All results below come from a machine-learned surrogate that estimates what the named method would give; none is a calculation or measurement. Some random noise has been added.

If surrogate HSE06 is used for a defect pair in La2O3 (P-3m1) with the Na_La substitutional defect next to N at an interstitial site, the resulting neutral complex binding energy is 1.0 eV.
Our surrogate HSE06 estimate of the pair binding energy for Bi substituting for O and the Cu monovacancy on neighbouring sites in Cu2O (Pn-3m) (remark: all defects neutral) is 1.32 eV.
Method: surrogate HSE06; property: pair stabilization energy (energy saved by combining two neutral defects into a neutral complex); structure: one Mo atom in an interstitial position with Ru at an interstitial site as its nearest neighbour in GaAs (F-43m); value: 1.0 eV.
For a defect pair in zinc-blende InP with substitutional Mo on the In site next to one C atom in place of a host P atom, we find the surrogate HSE06 complex binding energy (sum of the two neutral formation energies minus that of the neutral pair) to be 1.0 eV.
The neutral complex binding energy obtained with surrogate HSE06 for a defect pair in wurtzite AlN with the P_Al substitutional defect next to the Bi_N substitutional defect is 1.0 eV.
Surrogate HSE06 binding energy (neutral pair relative to its separate neutral parts, positive if bound) for a complex of Cd on the Zn sublattice and the Au_Zn substitutional defect at nearest-neighbour separation in zinc-blende ZnTe: about 0.5 eV.
[surrogate HSE06] The pair dissociation energy (energy needed to split the neutral pair into isolated neutral defects) for the nearest-neighbour pair of an interstitial Sc atom and one Br atom in place of a host C atom in 3C-SiC is -0.5 eV.
